ML estimates for materials that may not exist.

Crystal	Symmetry	Method	Shear modulus of elasticity [GPa]
CsLaTa₂O₇	Pmc2₁	ML-r2SCAN	45.1